Estimated by a model fitted to DFT

compound  theory  remark  ideal work of separation (W_sep) [J m⁻²]
film of antiperovskite Ti3AlN(110) on chalcopyrite CuAlTe2(110)  surrogate r2SCAN+rVV10  this method failed a lab check: work of separation  2.7